Neural-network predictions for known or invented materials (not simulated directly).

ordered Ba0.5Ca0.5Sn2 (space group F-43m) by ML-DFT (r2SCAN) => root-mean-square Fermi velocity 5.6 ×10⁵ m/s
Zn7Cu14Pd3Pt (space group I4/mmm) by ML-DFT (r2SCAN) => root-mean-square Fermi velocity 8 ×10⁵ m/s
Nb8ZnCr8Ge7 (space group Pnma) by ML-DFT (r2SCAN) => root-mean-square Fermi velocity 1.9 ×10⁵ m/s
ordered Y7CrC3Se3.5S0.5N (space group R-3m) by ML-DFT (r2SCAN) => root-mean-square Fermi velocity 3.1 ×10⁵ m/s
La3Mg2Pd (space group P-3m1) by ML-DFT (r2SCAN) => root-mean-square Fermi velocity 3.2 ×10⁵ m/s
Y2Co2NiPdAl2 (space group P-4m2) by ML-DFT (r2SCAN) => root-mean-square Fermi velocity 4.8 ×10⁵ m/s
Y2Au3Mn (space group Fmmm) by ML-DFT (r2SCAN) => root-mean-square Fermi velocity 4.3 ×10⁵ m/s
titanium diarsenide (space group Pnnm) by ML-DFT (r2SCAN) => root-mean-square Fermi velocity 3.2 ×10⁵ m/s